Estimated by a model fitted to DFT

## P6/mmm NbAu₂(101̄0) on top of Fm3̄m Ni(110)
ML-estimated r²SCAN+rVV10 results
work per unit area to separate the interface into two free surfaces: 4.86 J m⁻²

## Fm3̄m Ag(111) on top of P6̄2m Pt₂Ge(101̄1)
ML-estimated r²SCAN+rVV10 results
work per unit area to separate the interface into two free surfaces: 2.37 J m⁻²

## Cmcm SrSn(001) on top of P4₂/mnm SnO₂(110)
ML-estimated r²SCAN+rVV10 results
remark: this method failed a lab check: work of separation
work per unit area to separate the interface into two free surfaces: 1.48 J m⁻²

## Pnma Ni₂Ge(001) on top of Im3̄m V(110)
ML-estimated r²SCAN+rVV10 results
work per unit area to separate the interface into two free surfaces: 4.93 J m⁻²

## P6/mmm TaB₂(101̄1) on top of Fm3̄m ErSb(100)
ML-estimated r²SCAN+rVV10 results
work per unit area to separate the interface into two free surfaces: 1.73 J m⁻²

## Fm3̄m DyH₂(110) on top of Pnma Ni₂Si(001)
ML-estimated r²SCAN+rVV10 results
work per unit area to separate the interface into two free surfaces: 3.02 J m⁻²

## Ru(0001) bonded to scheelite-type CaWO₄(001)
ML-estimated r²SCAN+rVV10 results
remark: this method failed a lab check: a work of adhesion's change between two substrates
reversible work per unit area to separate the interface into two free surfaces: 0.94 J m⁻²

## P4/mbm YB₄(110) on top of P6/mmm YCo₅(101̄0)
ML-estimated r²SCAN+rVV10 results
work per unit area to separate the interface into two free surfaces: 4.48 J m⁻²

## Pm3̄m ScRh₃(100) on top of I4/m Zr₅Te₄(110)
ML-estimated r²SCAN+rVV10 results
work per unit area to separate the interface into two free surfaces: 2.69 J m⁻²

## I4/mcm CuAl2(110) on P42/nmc HfO2(001)
ML-estimated r²SCAN+rVV10 results
remark: this method failed a lab check: work of separation
work per unit area to separate the interface into two free surfaces: 1.31 J m⁻²

## P3̄1m Ta₂N(101̄0) on top of P6₃/mmc Re(0001)
ML-estimated r²SCAN+rVV10 results
work per unit area to separate the interface into two free surfaces: 4.79 J m⁻²

## R3̄c LaCuO₃(011̄2) on top of I4₁/amd In₂S₃(001)
ML-estimated r²SCAN+rVV10 results
remark: this method failed a lab check: work of separation
work per unit area to separate the interface into two free surfaces: 1.29 J m⁻²